Machine-learning estimates, not calculations

{"formula": "P63/mmc Mg(0001) on Fm-3m PtIn2(111)", "xc": "ML-r²SCAN+rVV10", "work of separation [J/m^2]": 1.4}
{"formula": "TaTe4(110) [P4/mcc]/Hf3Ge2(100) [P4/mbm] interface", "xc": "ML-r²SCAN+rVV10", "work of separation [J/m^2]": 2}
{"formula": "MgH2(100) [P42/mnm]/BaHfN2(001) [P4/nmm] interface", "xc": "ML-r²SCAN+rVV10", "work of separation [J/m^2]": 0.6}
{"formula": "Ni(100) [Fm-3m]/CsCuO(010) [Cmcm] interface", "xc": "ML-r²SCAN+rVV10", "remark": "this method failed a lab check: work of separation", "work of separation [J/m^2]": 0.6}
{"formula": "Nb(110) [Im-3m]/MgAg(100) [Pm-3m] interface", "xc": "ML-r²SCAN+rVV10", "work of separation [J/m^2]": 2.6}
{"formula": "Pnma BaCeO3(001) on Fm-3m HfO2(110)", "xc": "ML-r²SCAN+rVV10", "work of separation [J/m^2]": 2.4}
{"formula": "Rh(001) on Sc2Si2O7(110) (thortveitite structure)", "xc": "ML-r²SCAN+rVV10", "remark": "this method failed a lab check: a work of adhesion's change between two substrates", "work of separation [J/m^2]": 1.2}
{"formula": "baddeleyite-structured ZrO2(111)–K(110) interface", "xc": "ML-r²SCAN+rVV10", "remark": "this method failed a lab check: a work of adhesion's change between two substrates", "work of separation [J/m^2]": 0.6}